These calculated values have been blurred a little, so none is exact

SiGe in F-43m, He migration by the interstitial mechanism, ordered zinc-blende, charge 0 / approximate HSE / migration barrier for 3D diffusion 0.92 eV
SiO2 in P3221, C migration by the vacancy mechanism, α-quartz, on O's site, paired with a vacancy of O, charge -2 / approximate r²SCAN (remark: The r2SCAN search in the smaller supercell gave a path whose top lies 0.4 eV above this path's highest saddle in that same cell; In r2SCAN a form with the empty site further from the guest, or the host further rearranged, lies up to 0.8 eV below the lowest compact form; The r2SCAN search in 72 sites also met a path whose top is at only about 4.2 eV; The lowest form's or the saddle's largest moves, in the smaller cell and then in HSE06, add up to over 0.8 Å, so HSE06's value is less sure) / migration energy (E$_{m}$) parallel to [0 0 1] 4.71 eV
diamond-cubic carbon, Zn hopping between interstitial positions, q=0 / approximate r²SCAN (remark: At the lowest form the closed shell isn't the lowest electronic state; In r2SCAN, at the lowest form, the triplet lies only -0.04 eV from the closed shell before it relaxes, and no path was calculated in it) / migration energy (E$_{m}$) parallel to [1 0 -1] 2.11 eV
SiC in P63mc, Au migration by the interstitial mechanism, 4H, charge -1 / approximate r²SCAN / migration energy in the (0 0 1) plane 1.45 eV
zinc-blende ZnSe, Hf hopping between interstitial positions, q=+2 / approximate r²SCAN / migration barrier for 3D diffusion 0.26 eV
BAs in F-43m, vanadium migration by the interstitial mechanism, zinc-blende, charge 0, unpaired electrons: 1 / approximate r²SCAN (remark: If the spin changes on the way, to 3 unpaired electrons, the barrier in r2SCAN could be as low as 2.75 eV; If the spin changes on the way, to 3 unpaired electrons, the barrier in HSE06 could be as low as 2.60 eV) / migration barrier for 3D diffusion 3.28 eV
rutile titanium dioxide, N hopping between interstitial positions, q=+3 / approximate r²SCAN / migration barrier for 3D diffusion 1.13 eV
ZrSiO4 in I41/amd, Ge migration by the interstitial mechanism, zircon-type, charge +4 / approximate r²SCAN (remark: r2SCAN's barrier changed by +0.51 eV from the smaller supercell to the larger, so it may not be converged in the cell's size) / migration energy (E$_{m}$) parallel to [0 0 1] 1.17 eV
monoclinic zirconia, migration of the Sr$_{Zr}$–Vac$_{Zr}$ pair, q=-6 / approximate r²SCAN (remark: The guest and the vacancy have formal charges of one sign, so they may repel, and be kept together only by the definition) / migration energy (E$_{m}$) parallel to [0 1 0] 3.17 eV
zircon-type hafnium silicate, Ru hopping between interstitial positions, q=+1, unpaired electrons: 1 / approximate r²SCAN (remark: If the spin changes on the way, to 3 unpaired electrons, the barrier in r2SCAN could be as low as 1.05 eV; If the spin changes on the way, to 3 unpaired electrons, the barrier in HSE06 could be as low as 1.08 eV) / migration energy (E$_{m}$) parallel to [0 0 1] 1.83 eV
LaAlO3 in R-3c, Cu migration by the interstitial mechanism, rhombohedral, charge +1 / approximate r²SCAN / migration barrier for 3D diffusion 0.38 eV
ZnS in F-43m, Sn migration by the interstitial mechanism, zinc-blende, charge 0 / approximate r²SCAN (remark: The lowest form's or the saddle's largest moves, in the smaller cell and then in HSE06, add up to over 0.8 Å, so HSE06's value is less sure) / migration barrier for 3D diffusion 0.56 eV
zinc-blende aluminum arsenide, migration of the S$_{As}$–Vac$_{As}$ pair, q=-2 / approximate r²SCAN / migration barrier for 3D diffusion 3.2 eV
WSe2 in P63/mmc, Ge migration by the interstitial mechanism, bulk 2H, charge 0, unpaired electrons: 2 / approximate r²SCAN (remark: r2SCAN's barrier changed by -0.14 eV from the smaller supercell to the larger, so it may not be converged in the cell's size; If the spin changes on the way, to 0 unpaired electrons, the barrier in r2SCAN could be as low as 0.63 eV; If the spin changes on the way, to 0 unpaired electrons, the barrier in HSE06 could be as low as 0.56 eV) / migration energy in the (0 0 1) plane 0.95 eV
β-gallium oxide, Mo hopping between interstitial positions, q=+4, unpaired electrons: 2 / approximate r²SCAN (remark: r2SCAN's barrier changed by +0.31 eV from the smaller supercell to the larger, so it may not be converged in the cell's size; In r2SCAN a form with the displaced host atom further from the guest, or the host further rearranged, lies up to 0.3 eV below the lowest compact form) / migration energy (E$_{m}$) parallel to [0 0 1] 1.03 eV
orthorhombic disilicon dinitride oxide, P hopping between interstitial positions, q=-1 / approximate HSE / migration energy (E$_{m}$) parallel to [0 0 1] 1.41 eV